Surrogate-model predictions

Crystal, Method, Remark, Result
film of SrHg(100) on CaTe(100), surrogate r2SCAN+rVV10, this method failed a lab check: work of separation, ideal work of separation (W_sep) 0.61 J/m2
film of TbAs(100) on MnPt(101), surrogate r2SCAN+rVV10, -, ideal work of separation (W_sep) 2.23 J/m2
film of hexagonal NbN(10-11) on AgBr(110), surrogate r2SCAN+rVV10, this method failed a lab check: work of separation, ideal work of separation (W_sep) 2.28 J/m2
film of Li3NbO4(100) on CaS(100), surrogate r2SCAN+rVV10, -, ideal work of separation (W_sep) 0.58 J/m2
film of Nb4N5(100) on SrHBr(001), surrogate r2SCAN+rVV10, this method failed a lab check: work of separation, ideal work of separation (W_sep) 0.5 J/m2
film of Re(0001) on NdGaO3(110), surrogate r2SCAN+rVV10, this method failed a lab check: work of separation, ideal work of separation (W_sep) 1.76 J/m2
K(110) on VN(001), surrogate r2SCAN+rVV10, "this method has passed no lab check, and failed one on pairs that react", separation work 0.66 J/m2
film of Ba2PCl(10-14) on PbTe(100), surrogate r2SCAN+rVV10, -, ideal work of separation (W_sep) 0.89 J/m2
Fm-3m YP(100) on P63/mmc C(0001), surrogate r2SCAN+rVV10, -, ideal work of separation (W_sep) 0.38 J/m2
film of ScSi(010) on LaZn(110), surrogate r2SCAN+rVV10, -, ideal work of separation (W_sep) 1.75 J/m2
Pnma Ni2Si(100) on P42/mnm ZnF2(101), surrogate r2SCAN+rVV10, this method failed a lab check: work of separation, ideal work of separation (W_sep) 1.02 J/m2
film of HfRu(111) on TaSi2(10-11), surrogate r2SCAN+rVV10, -, ideal work of separation (W_sep) 5.04 J/m2
R-3c LaCuO3(01-12) on Fm-3m Pb(100), surrogate r2SCAN+rVV10, -, ideal work of separation (W_sep) 2.42 J/m2
film of LaMg(100) on SrNb2O6(011), surrogate r2SCAN+rVV10, this method failed a lab check: work of separation, ideal work of separation (W_sep) 1.42 J/m2
film of HoS(100) on K2S(110), surrogate r2SCAN+rVV10, this method failed a lab check: work of separation, ideal work of separation (W_sep) 0.58 J/m2
film of Hf2Ge(112) on HfS3(001), surrogate r2SCAN+rVV10, this method failed a lab check: work of separation, ideal work of separation (W_sep) 2.31 J/m2